Learned estimates of DFT results for real and hypothetical materials (not first-principles results):

| Compound | Space group | Case | Method | Electron work function [eV] |
|---|---|---|---|---|
| Au4Pd2Cu3Y2Ba | No. 8 | (010) surface plane | ML-DFT-r2SCAN | 3.66 |
| Sm3InCo | Pm-3m | (100) surface | ML-DFT-r2SCAN | 3.12 |
| Au4SiAs | No. 62 | (114) surface plane | ML-DFT-r2SCAN | 4.94 |
| AuPdNbTi | No. 99 | (001) surface plane | ML-DFT-r2SCAN | 4.74 |
| Au2ZrAsP | No. 59 | (001) surface plane | ML-DFT-r2SCAN | 4.93 |
| Ga4Ag4Ni3 | No. 71 | (001) surface plane | ML-DFT-r2SCAN | 4.23 |
| Ba3Zn4CuAg13 | P3 | (0001) surface | ML-DFT-r2SCAN | 2.72 |
| Zr3WRe5 | R-3 | (01-12) surface | ML-DFT-r2SCAN | 4.08 |